- CrRu3Ga2 (P4/mmm): ML-r2SCAN bulk elastic modulus 232 GPa
- La3Pt8Al (R3m): ML-r2SCAN bulk elastic modulus 155 GPa
- Ti2NbB6 (P6/mmm): ML-r2SCAN bulk elastic modulus 275 GPa
- Bi11Co2O20 (P1): ML-r2SCAN+U bulk elastic modulus 50 GPa